Estimates from a network trained on simulations (not calculations).

ML-r2SCAN+rVV10 predicts that amorphous Ga28Ge27Se16Te29 (remark: a learned potential made the glass) has a per-atom formation energy of -0.2 eV atom⁻¹.
ML-DFT (r2SCAN) predicts that B21Co25Fe45Hf9 glass (remark: a learned potential made the glass) has a per-atom formation energy of -0.1 eV atom⁻¹.
ML-DFT (r2SCAN) gives B7Co74Hf8Mo11 glass (remark: a learned potential made the glass) a per-atom formation energy of 0.1 eV atom⁻¹.
ML-r2SCAN+rVV10 gives amorphous Al0.84Hf0.14Si0.02O1.58 (remark: a learned potential made the glass) a per-atom formation energy of -3.3 eV atom⁻¹.
ML-r2SCAN+rVV10 gives amorphous Sn68Zn23Ge9 oxide (remark: a learned potential made the glass) a per-atom formation energy of -1.7 eV atom⁻¹.
ML-r2SCAN+rVV10 predicts that amorphous Ta49La44Hf7 oxide (remark: a learned potential made the glass) has a per-atom formation energy of -3.5 eV atom⁻¹.
ML-r2SCAN+rVV10 predicts that amorphous Ag11S89 (remark: a learned potential made the glass) has a per-atom formation energy of 0.1 eV atom⁻¹.
ML-r2SCAN+rVV10 predicts that amorphous Zr0.66Ti0.34O2 (remark: a learned potential made the glass) has a per-atom formation energy of -3.6 eV atom⁻¹.
ML-DFT (r2SCAN) predicts that amorphous Zr63Sr37 (remark: a learned potential made the glass) has a per-atom formation energy of 0.2 eV atom⁻¹.
ML-DFT (r2SCAN) gives Fe66Ni34 glass (remark: a learned potential made the glass) a per-atom formation energy of 0.1 eV atom⁻¹.
ML-r2SCAN+rVV10 gives amorphous B64Al36 oxide (remark: a learned potential made the glass) a per-atom formation energy of -2.7 eV atom⁻¹.
ML-r2SCAN+rVV10 gives amorphous C58Ga32O10 (ρ = 2.821 g/cm³) (remark: a learned potential made the glass) a per-atom formation energy of 0.0 eV atom⁻¹.
ML-r2SCAN+rVV10 predicts that amorphous W71Ba29 oxide (remark: a learned potential made the glass) has a per-atom formation energy of -2.6 eV atom⁻¹.
ML-r2SCAN+rVV10 predicts that amorphous Si0.35Ba0.3B0.2Al0.15O1.525 (remark: a learned potential made the glass) has a per-atom formation energy of -3.1 eV atom⁻¹.
ML-r2SCAN+rVV10 gives amorphous La39Al31Hf30 oxide (remark: a learned potential made the glass) a per-atom formation energy of -3.6 eV atom⁻¹.
ML-DFT (r2SCAN) gives amorphous Y75Ni22Ga3 (remark: a learned potential made the glass) a per-atom formation energy of -0.1 eV atom⁻¹.